* Rb3Mg2US6 (C2/m): ML-r2SCAN shifted to the HSE06 gap direct-transition absorption onset at α = 10 × 10⁴ cm⁻¹ 3.85 eV
* C9H10BI4ZrO2 (P-1): ML-r2SCAN+rVV10 shifted to the HSE06 gap direct-transition absorption onset at α = 10 × 10⁴ cm⁻¹ 2.99 eV
* C9H27Ir4 (R-3): ML-r2SCAN+rVV10 shifted to the HSE06 gap direct-transition absorption onset at α = 10 × 10⁴ cm⁻¹ 2.81 eV
* Pb3SnTe4 (P4/mmm): ML-r2SCAN shifted to the HSE06 gap direct-transition absorption onset at α = 10 × 10⁴ cm⁻¹ 1.20 eV
* Ba3CdTi2O8 (P-3m1): ML-r2SCAN shifted to the HSE06 gap direct-transition absorption onset at α = 10 × 10⁴ cm⁻¹ 5.95 eV
* HoH2Cl (R-3m): ML-r2SCAN+rVV10 shifted to the HSE06 gap direct-transition absorption onset at α = 10 × 10⁴ cm⁻¹ 3.20 eV
* BaY2NiO5 (Immm): ML-r2SCAN shifted to the HSE06 gap direct-transition absorption onset at α = 10 × 10⁴ cm⁻¹ 5.26 eV
* K4Pd(AsO4)2 (P-1): ML-r2SCAN shifted to the HSE06 gap direct-transition absorption onset at α = 10 × 10⁴ cm⁻¹ 5.22 eV
* Tl2PdI2Br2 (Pmm2): ML-r2SCAN+rVV10 shifted to the HSE06 gap direct-transition absorption onset at α = 10 × 10⁴ cm⁻¹ 2.93 eV
* Ac2SiSbO8 (P-1): ML-r2SCAN+U shifted to the HSE06 gap direct-transition absorption onset at α = 10 × 10⁴ cm⁻¹ 3.46 eV
* Ba2MnO3 (P-3m1): ML-r2SCAN+U shifted to the HSE06 gap direct-transition absorption onset at α = 10 × 10⁴ cm⁻¹ 4.14 eV
* RbSrNbS4 (P21/m): ML-r2SCAN+rVV10 shifted to the HSE06 gap direct-transition absorption onset at α = 10 × 10⁴ cm⁻¹ 3.56 eV
* TiHSCl (R3m): ML-r2SCAN+rVV10 shifted to the HSE06 gap direct-transition absorption onset at α = 10 × 10⁴ cm⁻¹ 2.61 eV
* BaPt(AsO4)2 (P-3): ML-r2SCAN shifted to the HSE06 gap direct-transition absorption onset at α = 10 × 10⁴ cm⁻¹ 4.66 eV
* CsRbTl2Br8 (I-4): ML-r2SCAN+rVV10 shifted to the HSE06 gap direct-transition absorption onset at α = 10 × 10⁴ cm⁻¹ 3.30 eV
* Na4IrRh3O8 (Fd-3m): ML-r2SCAN shifted to the HSE06 gap direct-transition absorption onset at α = 10 × 10⁴ cm⁻¹ 3.17 eV